Machine-learning estimates for known or invented materials (not first-principles results)

## a-TeO₂–GeO₂ (69 mol% TeO₂, 31 mol% GeO₂)
ML-r2SCAN+rVV10 results
remark: a learned potential made the glass
per-atom formation energy: -1.28 eV/atom

## a-B (3.254 g/cm3)
ML-r2SCAN+rVV10 results
remark: a learned potential made the glass
per-atom formation energy: 0.29 eV/atom

## a-Si₀.₈₄La₀.₁₆O₀.₇₁N₀.₈
ML-r2SCAN+rVV10 results
remark: a learned potential made the glass
per-atom formation energy: -2.04 eV/atom

## amorphous Pb42Ga34Sn24 oxide
ML-r2SCAN+rVV10 results
remark: a learned potential made the glass
per-atom formation energy: -1.70 eV/atom

## a-As₄Se₂₂S₇₄ (at.%)
ML-r2SCAN+rVV10 results
remark: a learned potential made the glass
per-atom formation energy: 0.08 eV/atom

## a-(Y₂O₃)₀.₅₈₇(ZrO₂)₀.₄₁₃
ML-r2SCAN+rVV10 results
remark: a learned potential made the glass
per-atom formation energy: -3.77 eV/atom

## amorphous Ni96H4 at 3.355 g/cm³
ML-r2SCAN+rVV10 results
remark: a learned potential made the glass
per-atom formation energy: 0.38 eV/atom

## amorphous Pb₇₇Si₁₈Sb₅ alloy (at.%)
ML-r2SCAN+rVV10 results
remark: a learned potential made the glass
per-atom formation energy: 0.07 eV/atom

## a-Si₀.₄₃Al₀.₃₇Y₀.₂O₁.₁₈N₀.₃₅
ML-r2SCAN+rVV10 results
remark: a learned potential made the glass
per-atom formation energy: -2.77 eV/atom

## amorphous Zr₅₃Hf₃₂Si₁₀B₅ alloy (at.%)
ML-r²SCAN results
remark: a learned potential made the glass
per-atom formation energy: -0.13 eV/atom

## amorphous Ga74Fe16Ge10 oxide
ML-r2SCAN+rVV10 results
remark: a learned potential made the glass
per-atom formation energy: -1.98 eV/atom

## a-Si₀.₅Al₀.₃₈Ca₀.₁₂O₁.₄₅N₀.₁₆
ML-r2SCAN+rVV10 results
remark: a learned potential made the glass
per-atom formation energy: -2.90 eV/atom